Machine-learning estimates, not calculations

Within estimated HSE06, Hf on Si's site next to Zn on Si's site in β-Si3N4 is found to have a binding energy with pair and constituents neutral of 0.41 eV.

Mg on the Si site paired with Zn on the C site in 3C-SiC [F-43m] was studied in ML-predicted HSE06, where its neutral binding energy equals 2.49 eV.

Within surrogate HSE06, O in place of one As atom beside Li replacing a Ga atom in zinc-blende GaAs is found to have a binding energy (positive if they attract) (Li_Ga(-1) + O_As(+1) → Li_Ga–O_As(0)) of 1.51 eV.

Within estimated HSE06, the nearest-neighbour pair of one K atom in an interstitial position and N occupying one O site in polar orthorhombic HfO2 is found to have a defect-pair binding energy for N_O(+5) + K_i(+1) → N_O–K_i(+6) of -0.32 eV.

The Mg-on-Ga substitution directly beside Re at a site normally held by Ga in β-Ga2O3 was studied in ML-predicted HSE06, where its binding energy (positive if they attract) (Mg_Ga(-1) + Re_Ga(+4) → Mg_Ga–Re_Ga(+3)) equals 1.39 eV.

F on O's site next to Zn on Mg's site in MgO [Fm-3m] was studied in ML-estimated HSE06, where its binding energy of the neutral pair equals 1.17 eV.

Within ML-HSE06, the Mg_Al-P_Al pair in wurtzite AlN [P63mc] is found to have a binding energy (positive if they attract) (between neutral defects) of 3.68 eV.

Within ML-predicted HSE06, a single Li atom replacing Al and substitutional S on the O site side by side in sapphire (Al2O3) is found to have a binding energy (positive if they attract) (Li_Al(-2) + S_O(+2) → Li_Al–S_O(0)) of 2.82 eV.

Within ML-HSE06, the Na interstitial immediately neighbouring B substituting for Al in rhombohedral perovskite LaAlO3 is found to have a defect-pair binding energy for B_Al(+2) + Na_i(+1) → B_Al–Na_i(+3) of 0.26 eV.

In on Hf's site next to Si on Zr's site in Hf0.5Zr0.5O2 in hafnia's polar orthorhombic form, with Hf and Zr in alternate (001) planes was studied in estimated HSE06, where its neutral-state association energy equals 0.79 eV.